Calculated results with some random noise added

[approximate HSE] diamond cubic Si (Fd-3m), Se on Si's site next to Sn on Si's site: (+2/+1) charge transition level below the CBM = 0.23 eV
[approximate HSE] β-Si3N4, Hf_Si center (remark: some electrons of Hf_Si(-2) may be the host's own): (−1/−2) charge transition level below the CBM = 0.53 eV
[approximate HSE] theta-Al2O3 (C2/m), F_O-F_O pair: (+2/0) charge transition level below the CBM = 1.07 eV
[approximate HSE] rutile GeO2 (P4_2/mnm), As_Ge-v_Ge pair (remark: the host may rearrange around As_Ge–v_Ge(0); As_Ge–v_Ge can rearrange into a lower defect): (0/−2) charge transition level below the CBM = 2.35 eV
[approximate HSE] cubic Y2O3, Ge_Y-Si_Y pair (remark: the host may rearrange around Ge_Y–Si_Y(+4)): (+4/+3) charge transition level below the CBM = 5.46 eV
[approximate HSE] bixbyite In2O3, Zn_In center: (0/−1) charge transition level below the CBM = 2.15 eV
[approximate HSE] GaP, v_P-H_i pair (remark: v_P–H_i(-2) can rearrange into a lower defect; v_P–H_i can rearrange into a lower defect): (−1/−2) charge transition level below the CBM = 0.92 eV
[approximate HSE] monoclinic ZrO2 (P21/c), Ta on Zr's site next to interstitial O (remark: Ta_Zr–O_i(+1) is lower with its parts further apart): (+2/+1) charge transition level below the CBM = 4.04 eV
[approximate HSE] 4H-SiC, B_Si-v_Si pair (remark: B_Si–v_Si(-4) may not be converged; B_Si–v_Si can rearrange into a lower defect): (−3/−4) charge transition level below the CBM = 0.24 eV
[approximate HSE] monoclinic HfO2, Ba_Hf-W_Hf pair: (−1/−2) charge transition level below the CBM = 1.37 eV
[approximate HSE] anatase (TiO2), Al_Ti-N_O pair: (+1/−2) charge transition level below the CBM = 1.31 eV
[approximate HSE] low quartz (SiO2), v_Si-Li_i pair (remark: the host may rearrange around v_Si–Li_i(0); the host may rearrange around v_Si–Li_i(-1)): (0/−1) charge transition level below the CBM = 5.74 eV
[approximate HSE] wurtzite ZnO (P63mc), vacancy of O next to a vacancy of O (remark: v_O–v_O(+4) may not be converged): (+4/+2) charge transition level below the CBM = 1.89 eV
[approximate HSE] rhombohedral LaAlO3 (R-3c), N_O-N_O pair: (+2/+1) charge transition level below the CBM = 3.02 eV